Rough figures, taken from calculations and perturbed at random.

Entry for F as an interstitial at the interface of Ge on Si(110) (1.59×10¹⁴ per cm²): approximate r2SCAN partition energy (inside Ge less inside Si) = 0.0 eV.
The value we adopt for the approximate HSE06+SOC segregation energy from the bulk of Ga for Ge in the film (site 15, with 5 Ti, 2 Ge and 2 Si as neighbours) at a contact of amorphous Ti0.50(Si,Ge)0.50 on Si0.5Ge0.5, wide sample 4 is -0.65 eV.
The hole barrier from the first layer into the second that approximate HSE06+SOC assigns to a Si0.625Ge0.375/Si0.9375Ge0.0625 heterostructure (substrate: Si(110)) is 0.4 eV.
If you need the valence offset (film less substrate) for the orthorhombic Na2PtO2(011)/4H SiC(10-10) interface, approximate r2SCAN+rVV10 with HSE06 band edges gives 0.68 eV.
When the O-doped Mo Σ5(310) grain boundary (interstitial site 1, 2× cell) is treated with approximate r2SCAN (VASP, on a learned potential's structure, cutoff ev: 450, mesh ang: 32, semicore: True), the segregation energy per defect is -2.1 eV.
